ML-r2SCAN meta-GGA gives PrAg8Al4 (I4/mmm) (remark: without LO-TO splitting) a highest optical phonon frequency at Γ of 298 1/cm.
ML-r2SCAN+U gives ordered K0.25Li0.75AlZnH6 (I-4) (remark: without LO-TO splitting) a highest optical phonon frequency at Γ of 1970 1/cm.